Surrogate-model predictions

Calculations on trigonal SiTe₂(011̄1) deposited on cubic CoSi₂(111) with estimated r2SCAN+rVV10 yield an interfacial work of separation of 1.16 J/m2.

With estimated r2SCAN+rVV10, we obtain for Pm-3m NdB6(111) on Fm-3m VH2(111) an interfacial work of separation of 2.24 J/m2.

With estimated r2SCAN+rVV10, we obtain for Pm-3m TmAu(111) on I4/mmm In(110) an interfacial work of separation of 2.05 J/m2.

Calculations on rutile-type IrO₂(110) deposited on cubic PtSn₂(110) with estimated r2SCAN+rVV10 yield an interfacial work of separation of 1.95 J/m2.

With estimated r2SCAN+rVV10, we obtain for cubic ScN(100) deposited on B1 KF(100) an interfacial work of separation of 0.33 J/m2.

Calculations on a Sn(100) coating on MgF₂(110) with estimated r2SCAN+rVV10 (remark: this method failed a lab check: a work of adhesion's change between two substrates) yield an interfacial work of separation of 0.34 J/m2.

With estimated r2SCAN+rVV10, we obtain for L12 ThRh₃(110) deposited on hexagonal Nb₃S₄(101̄0) an interfacial work of separation of 2.7 J/m2.

Calculations on delafossite PtCoO₂(0001) deposited on hexagonal MoS₂(0001) with estimated r2SCAN+rVV10 (remark: this method failed a lab check: work of separation) yield an interfacial work of separation of 2.51 J/m2.

Calculations on hexagonal Hf(0001) deposited on B3 AlSb(111)B with estimated r2SCAN+rVV10 (remark: this method failed a lab check: work of separation) yield an interfacial work of separation of 2.9 J/m2.

Calculations on a TiAl(101) coating on α-cristobalite-type SiO₂(001) with estimated r2SCAN+rVV10 (remark: this method failed a lab check: a work of adhesion's change between two substrates) yield an interfacial work of separation of 2.42 J/m2.

Calculations on cubic NiAl(110) deposited on tetragonal MoO₂(100) with estimated r2SCAN+rVV10 yield an interfacial work of separation of 1.42 J/m2.

Calculations on C2/m CuAl(001) on Pca21 PtGeSe(100) with estimated r2SCAN+rVV10 (remark: this method failed a lab check: work of separation) yield an interfacial work of separation of 1.91 J/m2.

Calculations on a Ni(001) coating on WSi₂(001) with estimated r2SCAN+rVV10 (remark: this method has passed no lab check, and failed one on pairs that react) yield an interfacial work of separation of 4.93 J/m2.

With estimated r2SCAN+rVV10, we obtain for P63/mmc Ru(0001) on P-3m1 ThCu2P2(10-11) (remark: this method failed a lab check: work of separation) an interfacial work of separation of 2.87 J/m2.

Calculations on rhombohedral KNdS₂(101̄4) deposited on tetragonal CaHI(001) with estimated r2SCAN+rVV10 yield an interfacial work of separation of 0.21 J/m2.

Calculations on body-centered cubic Mo(110) deposited on trigonal Sc₂C(101̄0) with estimated r2SCAN+rVV10 yield an interfacial work of separation of 2.89 J/m2.

With estimated r2SCAN+rVV10, we obtain for cubic LaPd₃(100) deposited on orthorhombic KAuO₂(010) (remark: this method failed a lab check: work of separation) an interfacial work of separation of 0.4 J/m2.

With estimated r2SCAN+rVV10, we obtain for 3C-Ag(111) deposited on tetragonal SnO₂(101) (remark: this method failed a lab check: work of separation) an interfacial work of separation of 1.25 J/m2.

With estimated r2SCAN+rVV10, we obtain for Cmcm ZrGe2(010) on F-43m GaSb(100) (remark: this method failed a lab check: work of separation) an interfacial work of separation of 1.81 J/m2.

Calculations on CsCl-type HoMg(110) deposited on tetragonal SnO₂(110) with estimated r2SCAN+rVV10 (remark: this method failed a lab check: work of separation) yield an interfacial work of separation of 3.77 J/m2.

Calculations on hexagonal Zn(0001) deposited on hexagonal LiO(0001) with estimated r2SCAN+rVV10 (remark: this method failed a lab check: work of separation) yield an interfacial work of separation of 0.96 J/m2.

Calculations on Pm-3m ZrRu(100) on P63/mmc Sm(0001) with estimated r2SCAN+rVV10 yield an interfacial work of separation of 4.12 J/m2.

With estimated r2SCAN+rVV10, we obtain for tetragonal VNi₃(001) deposited on hexagonal Yb₃Si₅(101̄1) an interfacial work of separation of 3.32 J/m2.

Calculations on Au(001) on Zr-ended Zr2SnC(0001) (211 MAX structure) with estimated r2SCAN+rVV10 (remark: this method has passed no lab check, and failed one on pairs that react) yield an interfacial work of separation of 4.18 J/m2.

With estimated r2SCAN+rVV10, we obtain for R-3m As(0001) on C2/m ZnV2O6(201) (remark: this method failed a lab check: work of separation) an interfacial work of separation of 0.41 J/m2.

With estimated r2SCAN+rVV10, we obtain for tetragonal CoSn₂(100) deposited on orthorhombic Cu₃Ge(001) an interfacial work of separation of 1.67 J/m2.

Calculations on Pm-3m LaMg(100) on Pm-3m ScAl3(110) with estimated r2SCAN+rVV10 yield an interfacial work of separation of 2.41 J/m2.

With estimated r2SCAN+rVV10, we obtain for cubic CoSi(110) deposited on hexagonal Ho(101̄1) an interfacial work of separation of 3.41 J/m2.

Calculations on cubic LaRu₂(100) deposited on tetragonal MoO₂(100) with estimated r2SCAN+rVV10 yield an interfacial work of separation of 2.27 J/m2.

With estimated r2SCAN+rVV10, we obtain for L12 Ni₃Si(100) deposited on rutile-type RuO₂(100) an interfacial work of separation of 2.96 J/m2.

Calculations on orthorhombic AuSn₄(001) deposited on zircon-type ZrSiO₄(100) with estimated r2SCAN+rVV10 (remark: this method failed a lab check: work of separation) yield an interfacial work of separation of 0.57 J/m2.

Calculations on a Ru(0001) coating on Ti-terminated CaTiO₃(010) with estimated r2SCAN+rVV10 (remark: this method failed a lab check: a work of adhesion's change between two substrates) yield an interfacial work of separation of 1.83 J/m2.